Estimates, from a fitted model

For each compound: ML-estimated thermal conductivity [W/m·K]; ML-estimated thermal expansion coefficient [10⁻⁶/K]
TiSe1.99S0.01 = 3.84, 17.0
PrTm2.95Y0.05S6 = 1.45, 11.3
RbCu2S2 = 4.06, 29.9
Zn3Zr2S7 = 1.58, 10.7
RbLu(WO4)2 = 2.71, 9.9
TeCl6 = 1.12, 36.8
Cs3PdI5 = 0.58, 39.5
RbHfPO5 = 2.36, 7.9
DyZnPt = 22.4, 13.2
MgCd2BaSe4 = 0.76, 10.4
Zn0.32Mg0.68Se = 3.81, 6.6
Bi3GaO6 (Cmc2_1) = 1.32, 11.5
Zr1.12Ir0.98Mg0.522Sb0.378 = 7.1, 8.5
Br3Sc = 1.70, 23.6
TiCuIn = 8.3, 12.9
Cs2NaHfCl6 = 0.60, 32.3